ordered Ta0.5Nb2.5Ru2 in C2/m; ML-r2SCAN; plasma frequency: 3.9 eV
KBa4Bi3O in I4/mcm, (111) surface; ML-r2SCAN; ionization potential: 2.6 eV
AgMn2InS4 in I-42m; ML-r2SCANh (remark: without LO-TO splitting); highest zone-center phonon frequency: 322 cm⁻¹
Pd5B2 on a Ge(110) substrate; ML-r2SCAN; interface energy: 0.2 J/m²
La5Si2As in I4/mcm, Si and La on each other's sites, charge: 0; ML-r2SCAN; energy to exchange two nearby atoms: 3.1 eV
NbGaSi in I4_1/amd; ML-r2SCAN; estimated band gap: 0.0 eV
(1 0 0)-oriented Ag2LiP3O9·4H2O surface in P-1; ML-r2SCAN+rVV10; surface energy: 0.3 J/m²
PrB3O6 in C2/c, (22-1) surface; ML-r2SCAN; surface energy: 0.7 J/m²
amorphous hafnium lanthanum silicon oxynitride (Hf0.69La0.16Si0.15O1.104N0.544); ML-r2SCAN with HSE06's shift (remark: a learned potential made the glass; this method failed a lab check); estimated Tauc gap: 3.8 eV
Ba2Zn15Ir15Rh10 in P-6m2; ML-r2SCAN; bulk modulus: 183 GPa
Sr2SiSe2S2 in Ama2, Sr on Si's site; ML-DD-RSH-CAM (remark: further charges may be stable); transition level above valence band (0/-1): 1.5 eV
Pb(111) deposited on FeSi-type CoSi(001); ML-r2SCAN+rVV10 (remark: this method failed a lab check); work of separation: 1.6 J/m²
MgF2(100) on SrSe(100); ML-r2SCAN+rVV10 (remark: this method failed a lab check); work of separation: 0.5 J/m²
amorphous aluminum silicon strontium oxynitride (Al0.52Si0.38Sr0.1O1.451N0.126); ML-r2SCAN (remark: a learned potential made the glass); estimated gap with tail states: 3.8 eV
InSb(110) on SnWO4(010); ML-r2SCAN+rVV10 (remark: this method failed a lab check); work of separation: 0.3 J/m²
amorphous silicon magnesium zirconium boron oxynitride (Si0.36Mg0.26Zr0.21B0.17O1.245N0.273); ML-r2SCAN+rVV10 (remark: a learned potential made the glass); Young's modulus: 104 GPa
a-Zr0.38Sc0.3Al0.19Lu0.13Ox; ML-r2SCAN+rVV10 (remark: a learned potential made the glass); formation energy: -3.6 eV/atom
MnIrP7 in P1; ML-r2SCAN; electronic permittivity: 18
Rh(111)/MoSSe monolayer (S side down); ML-r2SCAN+rVV10; unrelaxed work of separation: 1.6 J/m²
MgSiO3 in R-3, interstitial Si, in the growth that favours it most; ML-r2SCAN with HSE06 band edges (remark: further charges may be stable); formation energy with Fermi level in mid gap: 5.7 eV
LiOH(001) contacted by Co2MnGe(100); ML-r2SCAN+rVV10 with HSE06 band edges (remark: this method failed a lab check); electron barrier: 1.7 eV
AlSb/Al0.5Ga0.5As0.125Sb0.875 on InP(001); ML-HSE06 with spin–orbit coupling (remark: this method failed a lab check); hole barrier from the first layer into the second: -0.1 eV
La2Pd4AgGa3 in P-4m2; ML-r2SCAN; bulk modulus: 103 GPa
Sr2Ge(CN2)4 in Cc; ML-r2SCANh; static dielectric constant: 8